We used a machine-learned model to estimate what the named method would give for every value below; these are not calculations or measurements. Some random noise has been added.

The ML-estimated r2SCAN+rVV10 result for the relaxed work of adhesion of the Ir(111)/MoB2(10-14) stack with 1/2 ML of B between the layers (remark: this method has passed no lab check, and failed one on pairs that react) is 4.2 J m-2.
Note that the ML-estimated r2SCAN+rVV10 relaxed separation work for a layer of Ir(111) on a substrate of Ta2O5(111) with an amount of S equivalent to 0.25 ML sandwiched between them (remark: this method failed a lab check: a work of adhesion's change between two substrates) is about 0.3 J m-2.
In ML-estimated r2SCAN meta-GGA, the work of separation associated with Al3Sc(111)/MgF2(110) with N at a coverage of 0.50 ML between film and substrate (remark: not checked against measurements) is 0.8 J m-2.
Question: For MoN-terminated MoN(11-20) covered first with Cl at a dose of 1.3e15 cm^-2 and then with Au(111) (remark: not checked against measurements), what is the relaxed work of separation (impurity left on the energetically preferred surface) in ML-estimated r2SCAN meta-GGA? Answer: 0.33 J m-2.
Going by ML-estimated r2SCAN+rVV10, the relaxed separation energy per unit area for Pt(111) bonded to CeO2(111) with 3.4e14 S atoms per square centimetre in between (remark: this method failed a lab check: a work of adhesion's change between two substrates) should be 0.8 J m-2.
Note that the ML-estimated r2SCAN+rVV10 interfacial work of separation (both surfaces relaxed, impurity retained by the one that binds it more strongly) for the Ni(111)/β-gallia-type Al2O3(100) stack with 6.1e14 F atoms per square centimetre between the layers (remark: this method failed a lab check: a work of adhesion's change between two substrates) is 0.7 J m-2.
With the ML-estimated r2SCAN meta-GGA functional, the work of separation (relaxed, with the impurity staying on whichever surface gives the lower energy) for the interface between TiN(001) and Zr-terminated SrZrO3(010) containing 11.1 atoms of N per square nanometre (remark: not checked against measurements) works out to 0.1 J m-2.
With exchange and correlation described by ML-estimated r2SCAN meta-GGA, the work of separation (relaxed separated slabs minus the joined interface, per unit area, with the impurity on its preferred side) for Pd(001)/Y2SiO5(-111) with an amount of Zr equivalent to 0.89 ML between film and substrate (remark: not checked against measurements) is 1.6 J m-2.
Q: What is the ML-estimated r2SCAN+rVV10 relaxed adhesion energy (work per area to split the interface, minimized over which surface keeps the impurity) for the interface between Mg(0001) and baddeleyite-type HfO2(-111) containing 9.2 atoms of H per square nanometre (remark: this method failed a lab check: a work of adhesion's change between two substrates)? A: 1.3 J m-2.
The entry for the Al3Sc(111)/Zr-terminated ZrB2(0001) junction incorporating Cl at a dose of 9.8e14 cm^-2 (remark: not checked against measurements) records the ML-estimated r2SCAN meta-GGA interfacial work of separation as 0.1 J m-2.
Within the ML-estimated r2SCAN+rVV10 approximation, the work of separation for the Ag(001)/Ta-terminated Ta2B(001) interface after the addition of Cr impurities at 1.3e15 cm⁻² (remark: this method has passed no lab check, and failed one on pairs that react) takes the value 3.5 J m-2.
With ML-estimated r2SCAN meta-GGA, the relaxed separation energy per unit area for a film of Ag(001) on VC(001) with O impurities at 2.6e14 cm⁻² at the interface (remark: not checked against measurements) is 0.5 J m-2.
If ML-estimated r2SCAN meta-GGA is used for TiN(001) deposited over Mg at a coverage of 0.54 ML on RuSi(110) (remark: not checked against measurements), the resulting film-substrate work of separation (including relaxation, with the impurity remaining on the surface where it is more stable) is about 1.3 J m-2.
Here the work of separation (relaxed separated slabs minus the joined interface, per unit area, with the impurity on its preferred side) for the In(101)/MgF2(110) boundary decorated with H at a dose of 9.1e14 cm^-2 (remark: this method failed a lab check: a work of adhesion's change between two substrates) is given by ML-estimated r2SCAN+rVV10 as 0.5 J m-2.
The work of separation obtained with ML-estimated r2SCAN+rVV10 for an interface holding F at a dose of 8.4e14 cm^-2 between Nb(110) and YF3(010) (remark: this method failed a lab check: a work of adhesion's change between two substrates) is 0.7 J m-2.
Our ML-estimated r2SCAN+rVV10 estimate of the interfacial work of separation for the W(110)-on-NbB(010) interface carrying an amount of H equivalent to 0.75 ML (remark: this method has passed no lab check, and failed one on pairs that react) is 4.0 J m-2.
ML-estimated r2SCAN+rVV10 relaxed work of separation for CuAu(101) in contact with SnO2(101) across an interface containing C at 0.60 monolayer coverage (remark: this method failed a lab check: a work of adhesion's change between two substrates): 0.7 J m-2.
For Ca(111) on Al-terminated Ti2AlC(0001) with H at an areal density of 3.1 nm^-2 where the two meet (remark: this method has passed no lab check, and failed one on pairs that react), the relaxed work of separation (cost per unit area of detaching the film, with the impurity on the more favourable face) at the ML-estimated r2SCAN+rVV10 level of theory is 1.4 J m-2.
